Surrogate-model predictions

Formula	Theory	Remark	Work of separation [J/m2]
fcc Pt (111)/α-BiTaO4 (010) stack	surrogate r²SCAN+rVV10	this method failed a lab check: work of separation	0.77
orthorhombic Ag3Sn (021)/tetragonal Nb5Te4 (110) stack	surrogate r²SCAN+rVV10	-	0.89
cubic HoTl (111)/tetragonal Nb3Si2 (110) stack	surrogate r²SCAN+rVV10	-	3.15
tetragonal Ba3TiS5 (001)/cubic CsF (100) stack	surrogate r²SCAN+rVV10	-	0.58
defect chalcopyrite ZnAl2Se4 (100)/monoclinic ZrSe3 (001) stack	surrogate r²SCAN+rVV10	-	0.17
hcp Er (10-11)/tetragonal Rb2CaH4 (001) stack	surrogate r²SCAN+rVV10	this method failed a lab check: work of separation	0.63
hexagonal Nb2AlC (0001)/cubic CoSi2 (110) stack	surrogate r²SCAN+rVV10	-	5.11
CrB-type NiB (111)/marcasite-type NiSb2 (110) stack	surrogate r²SCAN+rVV10	-	2.23
orthorhombic PtSi (011)/rhombohedral LiCoO2 (0001) stack	surrogate r²SCAN+rVV10	this method failed a lab check: work of separation	0.79
tetragonal BaO2 (001)/orthorhombic NaAlF4 (010) stack	surrogate r²SCAN+rVV10	-	0.35
Fm-3m Pd(111) on Pm-3m AuZn(100)	surrogate r²SCAN+rVV10	-	3.71
hexagonal ZrB2 (11-20)/rhombohedral RbLaS2 (10-14) stack	surrogate r²SCAN+rVV10	this method failed a lab check: work of separation	1.07